Approximate values: calculated results with some random noise added.

For vacancy-assisted diffusion of substitutional niobium on titanium sites in hcp Ti, the diffusion activation energy at the approximate r2SCAN level of theory is about 2.83 eV.
For Cu on Zn's site next to Li on Zn's site in wurtzite ZnO (P63mc) (remark: a level of Li_Zn(0) may be missing; Li_Zn probably holds its hole too weakly here), the Eb (neutral defects, positive if bound) at the approximate HSE06 level of theory is about 0.9 eV.
Approximate r2SCAN (Ansatz, unrelaxed, k points: 2, spin orbit: False) predicts the energy of segregation from the bulk for antimony incorporated in the film on the silicon site surrounded by 1 titanium and 3 silicon atoms (site 1) in sample 10 of silicon contacted with amorphous Ti₀.₅₀Si₀.₅₀ to be -0.95 eV.
Applied to a (101̄1) grain boundary in Ru with C at interstitial site 3, in a 2-fold supercell, approximate r2SCAN (Ansatz, on a learned potential's structure, coarse mesh) gives the per-defect segregation energy as about -0.44 eV.
The approximate r2SCAN (3−/1−) charge transition level above the VBM for a pair made of a substitutional indium impurity at the hafnium site and a substitutional tin impurity at the hafnium site (In_Hf–Sn_Hf) in monoclinic HfO₂ is 4.40 eV.
In approximate HSE06, the highest TS energy among impurity hops associated with Al migration by the vacancy mechanism in SnO2 (P42/mnm, rutile, on Sn's site, paired with a vacancy of Sn, charge -5) (remark: The guest and the vacancy have formal charges of one sign, so they may repel, and be kept together only by the definition) is about 1.9 eV.
